Estimated by a model fitted to DFT

When P63/mmc Cd(0001) on Fm-3m SnF3(111) is calculated with ML-estimated r2SCAN+rVV10 (remark: this method failed a lab check: work of separation), the work of interfacial separation is 0.4 J m-2. We ran ML-estimated r2SCAN+rVV10 on R-3m MgAl2Se4(0001) on P4/nmm LaOF(001) and found that its work of interfacial separation is 0.3 J m-2. We ran ML-estimated r2SCAN+rVV10 on tetragonal YSi$_{2}$(101) on Cu3Au-type NbIr$_{3}$(100) and found that its work of interfacial separation is 5 J m-2. We ran ML-estimated r2SCAN+rVV10 on monoclinic PbTi$_{3}$O$_{7}$(001) on rhombohedral RbLuS$_{2}$(0001) and found that its work of interfacial separation is 0.5 J m-2. When Cmcm Nb2B3(111) on Im-3m Fe(110) is calculated with ML-estimated r2SCAN+rVV10, the work of interfacial separation is 4.1 J m-2. When cubic ScPd$_{3}$(100) on orthorhombic BaMgF$_{4}$(010) is calculated with ML-estimated r2SCAN+rVV10 (remark: this method failed a lab check: work of separation), the work of interfacial separation is 1 J m-2. When hexagonal Zr$_{5}$Al$_{3}$C(0001) on hexagonal Sr(0001) is calculated with ML-estimated r2SCAN+rVV10, the work of interfacial separation is 1.7 J m-2. When monoclinic Nb$_{2}$Se$_{3}$(10$\bar{1}$) on rhombohedral AlF$_{3}$(01$\bar{1}$2) is calculated with ML-estimated r2SCAN+rVV10 (remark: this method failed a lab check: work of separation), the work of interfacial separation is 0.3 J m-2. When hexagonal MgB$_{2}$(0001) on rhombohedral perovskite PrAlO$_{3}$(0001) is calculated with ML-estimated r2SCAN+rVV10 (remark: this method failed a lab check: work of separation), the work of interfacial separation is 1.4 J m-2. We ran ML-estimated r2SCAN+rVV10 on RbLaS2(10-14) [R-3m] on top of PbTiO3(210) [P4mm] and found that its work of interfacial separation is 1.2 J m-2. We ran ML-estimated r2SCAN+rVV10 on Fm-3m GeTe(100) on Pnnm RuAs2(101) and found that its work of interfacial separation is 1.7 J m-2. When cubic Laves phase ZrW$_{2}$(110) on cubic Cu$_{3}$NbSe$_{4}$(110) is calculated with ML-estimated r2SCAN+rVV10 (remark: this method failed a lab check: work of separation), the work of interfacial separation is 3 J m-2.